Crystal & Functional & Remark & Ideal work of separation [J m-2] \\
\hline
Bi(0001) on N-ended Ti3AlN(111) (antiperovskite structure) & ML-r2SCAN+rVV10 & this method failed a lab check & 0.93 \\
CuAu(101) on Ti2N(111) (anti-rutile structure) & ML-r2SCAN+rVV10 & this method failed a lab check & 2.70 \\
TiSi$_{2}$ (010) (C54 type) covered by Ni (001) & ML-r2SCAN+rVV10 & this method failed a lab check & 4.41 \\
TiAl-terminated antiperovskite-type Ti$_{3}$AlN (001) covered by Fe (110) & ML-r2SCAN+rVV10 & this method failed a lab check & 3.67 \\
Ga$_{2}$O$_{3}$ (100) (β-gallia type) covered by Ag (001) & ML-r2SCAN+rVV10 & this method failed a lab check & 0.70 \\
Ti-terminated tetragonal perovskite-type PbTiO$_{3}$ (100) covered by Ga (010) & ML-r2SCAN+rVV10 & this method failed a lab check & 0.83 \\
olivine-type BeAl$_{2}$O$_{4}$ (101) covered by Re (0001) & ML-r2SCAN+rVV10 & this method failed a lab check & 1.49 \\
rutile-type ZnF$_{2}$ (100) covered by Cd (0001) & ML-r2SCAN+rVV10 & this method failed a lab check & 0.34 \\
orthorhombic perovskite-type YAlO$_{3}$ (100) covered by W (110) & ML-r2SCAN+rVV10 & this method failed a lab check & 1.83 \\
NiAl(110) on In2O3(11−20) (corundum structure) & ML-r2SCAN+rVV10 & this method failed a lab check & 1.98 \\
rock salt-type ZrN (110) covered by CoAl (110) & ML-r2SCAN+rVV10 & this method failed a lab check & 3.16 \\
Cr(110) on C-ended WC(0001) (tungsten carbide structure) & ML-r2SCAN+rVV10 & this method failed a lab check & 6.59 \\
Nb(110) on BaO-ended BaZrO3(001) (cubic perovskite structure) & ML-r2SCAN+rVV10 & this method failed a lab check & 1.03 \\
Zn(0001) on MgO(001) (rock salt structure) & ML-r2SCAN+rVV10 & this method failed a lab check & 0.57 \\
ζ-Fe2N-type V$_{2}$C (111) covered by Ba (110) & ML-r2SCAN+rVV10 & this method failed a lab check & 1.85 \\
MnP-type NiGe (011) covered by Ga (010) & ML-r2SCAN+rVV10 & this method failed a lab check & 1.96 \\
TiAl(101) on ZrSi(210) (FeB structure) & ML-r2SCAN+rVV10 & this method failed a lab check & 2.97 \\
Ti-terminated 211 MAX-type Ti$_{2}$AlN (0001) covered by Zn (0001) & ML-r2SCAN+rVV10 & this method failed a lab check & 3.54 \\
rhombohedral perovskite-type LaAlO$_{3}$ (10−14) covered by Pt (001) & ML-r2SCAN+rVV10 & this method failed a lab check & 1.52 \\
B-terminated aluminium diboride-type ScB$_{2}$ (0001) covered by Pt (001) & ML-r2SCAN+rVV10 & this method failed a lab check & 5.20 \\
N-terminated δ-MoN-type MoN (11−20) covered by Ta (110) & ML-r2SCAN+rVV10 & this method failed a lab check & 4.47 \\
rhombohedral trifluoride-type AlF$_{3}$ (01−12) covered by Hf (0001) & ML-r2SCAN+rVV10 & this method failed a lab check & 1.25 \\
rock salt-type ZrC (001) covered by Ta (110) & ML-r2SCAN+rVV10 & this method failed a lab check & 3.46 \\
Nb(110) on Ti-ended Ti5Si3(10−11) (Mn5Si3 structure) & ML-r2SCAN+rVV10 & this method failed a lab check & 3.90 \\
olivine-type BeAl$_{2}$O$_{4}$ (101) covered by Os (0001) & ML-r2SCAN+rVV10 & this method failed a lab check & 1.43 \\
N-terminated δ-MoN-type MoN (11−20) covered by Pb (111) & ML-r2SCAN+rVV10 & this method failed a lab check & 0.64 \\
GeO$_{2}$ (0001) (quartz type) covered by Ca (001) & ML-r2SCAN+rVV10 & this method failed a lab check & 2.90 \\
rutile-type IrO$_{2}$ (100) covered by AgMg (110) & ML-r2SCAN+rVV10 & this method failed a lab check & 3.43 \\
Al-terminated 211 MAX-type V$_{2}$AlC (0001) covered by Re (0001) & ML-r2SCAN+rVV10 & this method failed a lab check & 4.51 \\
Si-terminated caesium chloride-type RuSi (111) covered by Ag (001) & ML-r2SCAN+rVV10 & this method failed a lab check & 2.21 \\
B-terminated aluminium diboride-type TiB$_{2}$ (0001) covered by Zn (0001) & ML-r2SCAN+rVV10 & this method failed a lab check & 2.42 \\
TiO2-terminated cubic perovskite-type SrTiO$_{3}$ (001) covered by AgMg (110) & ML-r2SCAN+rVV10 & this method failed a lab check & 1.35 \\